Rough figures, taken from calculations and perturbed at random

[approximate HSE06] C [Fd-3m], N on C's site next to N on C's site: ε(+1/0) referenced to the valence band edge = 1.51 eV
[approximate HSE06] zinc-blende GaAs [F-43m], Cu_Ga-Mg_Ga pair: E(-1/-2) − E_VBM = 0.67 eV
[approximate HSE06] monoclinic ZrO2 [P21/c], Ga on the Zr site beside Ca replacing a Zr atom (remark: the host may rearrange around Ca_Zr–Ga_Zr(-1)): ε(-1/-3) above the valence band maximum = 2.19 eV
[approximate HSE06] alpha-GaN, Be on Ga's site next to Mg on Ga's site: thermodynamic -1/-2 level above the valence band = 1.23 eV